# Estimates from a network trained on simulations for materials that may not exist (not simulated directly)

With ML-r2SCAN, quasi-harmonic to first order, we obtain for monoclinic SrV15Mo9Pt2 (C2) an average linear CTE at 300 K (r2SCAN) of 6.5 10⁻⁶/K.

With ML-r2SCAN meta-GGA, we obtain for Sc3ZrCu2 (Fd-3m) an average linear thermal expansion coefficient at 300 K of 10.8 10⁻⁶/K.

Calculations on rhombohedral CdGe6Te7 (R3m) with ML-r2SCAN+rVV10, quasi-harmonic to first order yield an average linear CTE at 300 K (r2SCAN) of 15.0 10⁻⁶/K.

Calculations on cubic TiFeAs (F-43m) with ML-r2SCAN meta-GGA yield an average linear thermal expansion coefficient at 300 K of 9.7 10⁻⁶/K.